Wherever a method is named below, the value is a machine-learned estimate of what it would give, not a calculation or measurement. Some random noise has been added.

Checked the ML-HSE06 neutral complex binding energy for the defect formed when a vacancy captures Cr at an interstitial site in Si (Fd-3m) and got about 3.1 eV.
For the 1NN complex of Br on the O sublattice with Ni occupying one Hf site in hafnon, HfSiO4, the neutral-pair binding energy (positive when the pair is more stable than its separate neutral parts) expected from ML-HSE06 is 6.7 eV.
Q: What is the ML-HSE06 neutral complex binding energy for Zn occupying one Ge site adjacent to the La_Si substitutional defect in SiGe? A: 1.5 eV.
In the ML-HSE06 description of an extra Pt atom between lattice sites added to a vacancy decorated with two S on adjacent substitutional sites in Ge (Fd-3m), the interstitial detachment energy (cost of moving the added interstitial far from the cluster, all species neutral) is 2.1 eV.
In this work, the film-substrate work of separation (including relaxation, with the impurity remaining on the surface where it is more stable) for the Ru(0001)/fluorite-type CaF2(111) boundary decorated with Cr at a dose of 1.0e15 cm^-2 (remark: not checked against measurements) at the ML-r2SCAN level is about 0.6 J/m².
Here the interfacial work of separation for a film of Sn(100) on LaOBr(001) (matlockite structure) with 6.8 atoms/nm² of Cl at the interface (remark: this method failed a lab check: a work of adhesion's change between two substrates) is given by ML-r2SCAN+rVV10 as about 0.43 J/m2.
In the ML-r2SCAN description of orthorhombic perovskite-type LaGaO3(100) covered first with 0.50 ML of N and then with Cu(111) (remark: not checked against measurements), the work of separation (relaxed, with the impurity staying on whichever surface gives the lower energy) is about 0.2 J/m².
At the ML-HSE06 level, the pair dissociation energy (energy needed to split the neutral pair into isolated neutral defects) for a complex of an extra Nb atom between lattice sites and Te on the O sublattice at nearest-neighbour separation in HfO2 (Pca21) is 1.2 eV.
ML-r2SCAN+rVV10 puts the relaxed work of separation (impurity left on the energetically preferred surface) for the Ag(111)/RuO2(101) (rutile structure) interface with F impurities at 3.1e14 cm⁻² (remark: this method has passed no lab check, and failed one on pairs that react) at 1.30 J/m².
Entry for a single Mo atom replacing Zn and the S monovacancy side by side in zinc-blende ZnS: ML-HSE06 pair stabilization energy (energy saved by combining two neutral defects into a neutral complex) = 1.3 eV.
